At the ML-r2SCAN level, SiO₂/HfO₂ (amorphous, dipole layer: Mo oxide) (remark: a learned potential made the glass; this method failed a lab check; the HfO2 is largely crystalline) shows a threshold shift of -0.245 V.
According to ML-r2SCAN, amorphous SiO2/HfO2 with an oxide layer of 50% Ho and 50% Y (remark: a learned potential made the glass; this method failed a lab check; the HfO2 is largely crystalline) has a threshold shift of -0.366 V.
According to ML-r2SCAN, amorphous SiO2/HfO2 with an oxide layer of 50% Ce and 50% W (remark: a learned potential made the glass; this method failed a lab check; the HfO2 is largely crystalline) has a threshold shift of -0.474 V.
At the ML-r2SCAN level, the a-SiO₂/a-HfO₂ interface with Al–Tm oxide interlayer (cation ratio 50:50, total cation dose 3.6×10¹⁴ cm⁻²) (remark: a learned potential made the glass; this method failed a lab check; the HfO2 is largely crystalline) shows a threshold shift of -0.090 V.